Machine-learning estimates, not calculations

Formula	Theory	Remark	Work of separation [J m⁻²]
P21/c MoO2(100) on P63/mmc Be(0001)	estimated r2SCAN+rVV10	-	2.1
orthorhombic perovskite NaMgF₃(010) covered by α-CdP₂(100)	estimated r2SCAN+rVV10	-	0.5
tetragonal NiSi₃P₄(100) covered by cubic C(100)	estimated r2SCAN+rVV10	-	2
cubic RuSi(110) covered by B2 TbMg(111)	estimated r2SCAN+rVV10	this method failed a lab check: work of separation	3.2